Predictions of a model fitted to DFT for known or invented materials.

We ran ML-r2SCAN+rVV10 on BaGeTe3Ir4Se2S3 [Cc] (remark: without LO-TO splitting) and found that its top zone-centre optical mode is 380 cm-1.

When Nb$_{2}$Te$_{2}$S$_{2}$O$_{9}$ [P2$_{1}$] is calculated with ML-r2SCAN+rVV10 (remark: without LO-TO splitting), the top zone-centre optical mode is 1054 cm-1.

When Ga2Al7 [Immm] is calculated with ML-r2SCAN meta-GGA (remark: without LO-TO splitting), the top zone-centre optical mode is 330 cm-1.

We ran ML-r2SCAN+rVV10 on RbTi$_{2}$Cu$_{2}$S$_{6}$ (rubidium titanium copper sulfide) [I4/mmm] (remark: without LO-TO splitting) and found that its top zone-centre optical mode is 416 cm-1.

We ran ML-r2SCAN+rVV10 on Cd2Sn3IrS6 [P21/m] (remark: without LO-TO splitting) and found that its top zone-centre optical mode is 322 cm-1.

We ran ML-r2SCAN meta-GGA on Ag2Ni2VS6 [C2/m] (remark: without LO-TO splitting) and found that its top zone-centre optical mode is 390 cm-1.

When CdCoBr$_{4}$ (cadmium cobalt bromide) [C222$_{1}$] is calculated with ML-r2SCAN+U+rVV10 (remark: without LO-TO splitting), the top zone-centre optical mode is 238 cm-1.

When LaInGeO$_{5}$ [C2/c] is calculated with ML-r2SCAN meta-GGA (remark: without LO-TO splitting), the top zone-centre optical mode is 795 cm-1.

When Y$_{2}$OTe$_{2}$ [C2/m] is calculated with ML-r2SCAN meta-GGA (remark: without LO-TO splitting), the top zone-centre optical mode is 519 cm-1.

We ran ML-r2SCAN+rVV10 on Mg$_{3}$CdSe$_{4}$ (magnesium cadmium selenide) [P-43m] (remark: without LO-TO splitting) and found that its top zone-centre optical mode is 300 cm-1.

We ran ML-r2SCANh on CaSi(PO4)2 [C2/m] (remark: without LO-TO splitting) and found that its top zone-centre optical mode is 1249 cm-1.

When RbBaSb$_{2}$PPbS$_{8}$ [P2$_{1}$2$_{1}$2$_{1}$] is calculated with ML-r2SCAN+rVV10 (remark: without LO-TO splitting), the top zone-centre optical mode is 530 cm-1.